Task: estimate the ML-DFT-r2SCAN result for Ta4GeC2 (space group Cmcm).
Answer: colour CIELAB (L*) 78.9

Task: estimate the ML-DFT-HSE06 result for a missing F atom (v_F) in LiMgAlF6 (space group P312) (remark: further charges may be stable).
Answer: transition level below conduction band (0/-1) 1.86 eV

Q: What does ML-r²SCAN+U give for the (10-12) surface plane of Ni6FeO7 (space group P6_3/mmc)?
A: The estimated gap at face is 1.06 eV.

Task: estimate the ML-DFT-r2SCAN result for PuGe3 (space group C2/c).
Answer: resistivity times mean free path along worst axis 40.6 ×10⁻¹⁶ Ω m²

Q: What does ML-r²SCAN with HSE06 band edges give for an As-on-vanadium antisite (As_V) in Bi15V16AsO64 (space group I-4m2) (at the allowed chemical potentials that minimize its formation energy) (remark: further charges may be stable)?
A: The formation energy with Fermi level at valence band top (charge +2) is -0.42 eV.

Task: estimate the ML-r²SCAN with spin–orbit coupling result for Rb2HPSe3 (space group Pnma).
Answer: conduction spin splitting coefficient α 0.0000 eV Å

Q: What does ML-DFT-r2SCAN give for AgZnAl4 (space group P63/mmc)?
A: The interband ε2 (0.75 eV) is 118.

Task: estimate the ML-DFT-r2SCAN result for Y5P2Pd5Se3 (space group Pmc2_1).
Answer: net moment 0.000 μB per atom